1. amorphous La50B32Hf18 oxide: ML-r²SCAN+rVV10 (remark: a learned potential made the glass) mass per unit volume 6.00 g cm⁻³
2. amorphous In60Zn31Ga9 oxide: ML-r²SCAN+rVV10 (remark: a learned potential made the glass) mass per unit volume 6.44 g cm⁻³
3. a-SiAlZrOxNy (Si:Al:Zr = 51:30:19, O:N = 62:38): ML-r²SCAN+rVV10 (remark: a learned potential made the glass) mass per unit volume 3.45 g cm⁻³
4. Mo₁₄Ta₉Zr₇₇ metallic glass: ML-r²SCAN (remark: a learned potential made the glass) mass per unit volume 7.63 g cm⁻³
5. a-As₂₃Ge₂₀Te₅₇: ML-r²SCAN+rVV10 (remark: a learned potential made the glass) mass per unit volume 5.30 g cm⁻³
6. amorphous Si67Hf23Co10 oxide: ML-r²SCAN+rVV10 (remark: a learned potential made the glass) mass per unit volume 3.89 g cm⁻³
7. a-Sb₄₁Te₅₉: ML-r²SCAN+rVV10 (remark: a learned potential made the glass) mass per unit volume 5.86 g cm⁻³
8. Co₆₄P₁₈Si₁₀Zr₈ metallic glass: ML-r²SCAN (remark: a learned potential made the glass) mass per unit volume 7.54 g cm⁻³
9. a-As₂₀Ge₅₁S₉Se₂₀: ML-r²SCAN+rVV10 (remark: a learned potential made the glass) mass per unit volume 4.73 g cm⁻³
10. amorphous Zr35Ga65: ML-r²SCAN (remark: a learned potential made the glass) mass per unit volume 6.73 g cm⁻³
11. a-Ag₅₁Ge₂₃Te₂₆: ML-r²SCAN+rVV10 (remark: a learned potential made the glass) mass per unit volume 7.49 g cm⁻³
12. amorphous Sn54Mg22Nb21Se3 oxide: ML-r²SCAN+rVV10 (remark: a learned potential made the glass) mass per unit volume 5.58 g cm⁻³